{"compound": "Mg4Te4Pd3PtS24", "space_group": "P-1", "method": "ML-DFT-r2SCAN", "electron polaron binding [meV]": 26}
{"compound": "Bi2LaO4I", "space_group": "P4/mmm", "method": "ML-DFT-r2SCAN", "electron polaron binding [meV]": 52}